compound; symmetry; theory; remark; highest zone-center phonon [cm-1]
rhombohedral MgNi₂V₂O₈; R-3; ML-PBEsol+U; without LO-TO splitting; 916
monoclinic CaBiO(BO₃); C2/m; ML-r²SCAN; without LO-TO splitting; 1316
monoclinic CoMn₂Zr₂S₈; C2/m; ML-r²SCAN; without LO-TO splitting; 351
rhombohedral KLaSn₂O₆; R-3; ML-PBE0; without LO-TO splitting; 634
Bi4Ta2O11; P-1; ML-HSE; without LO-TO splitting; 901
PtAu2MoO6; Pbca; ML-r²SCAN; without LO-TO splitting; 853
orthorhombic Y₃GaO₆; Cmc2₁; ML-r²SCAN; without LO-TO splitting; 673
tetragonal Cs₅Ag₂PO₄; P-42m; ML-r²SCAN; without LO-TO splitting; 886
monoclinic BiFeO₃; Pc; ML-r2SCAN+U; without LO-TO splitting; 664
orthorhombic NaMgAg; Pnma; ML-r²SCAN; without LO-TO splitting; 236
rhombohedral Ga₃NaRhO₆; R-3c; ML-r²SCAN; without LO-TO splitting; 707
Cs4BaSn3Te9; R3; ML-r2SCAN+rVV10; without LO-TO splitting; 195
trigonal Sr₃OS₂; P-3m1; ML-r2SCAN+rVV10; without LO-TO splitting; 357
cubic Ti₆Co₁₆Ge₇; Fm-3m; ML-r²SCAN; without LO-TO splitting; 358
CaCoO2; P21/m; ML-r2SCAN+U; without LO-TO splitting; 563
cubic Ca₃AsN; -; ML-r²SCAN; without LO-TO splitting; 359
monoclinic Y₂Mg₃CuNi₃; C2/m; ML-r²SCAN; without LO-TO splitting; 283
monoclinic BaGe₂O₅; C2/c; ML-r²SCAN; without LO-TO splitting; 875
orthorhombic Sr₂CdSbP; Cmc2₁; ML-r2SCAN+rVV10; without LO-TO splitting; 270
Bi3AsSe6; P21/m; ML-r2SCAN+rVV10; without LO-TO splitting; 223
trigonal Ba₃Lu₂TeO₉; P-3m1; ML-r²SCAN; without LO-TO splitting; 778
rhombohedral HfTiMn₄V₈O₁₆; R3; ML-r2SCAN+U; without LO-TO splitting; 608
Na5AgAl2F12; R3; ML-r²SCAN; without LO-TO splitting; 626
triclinic C₉H₁₈F₃O₃STe₂; P-1; ML-r2SCAN+rVV10; without LO-TO splitting; 3285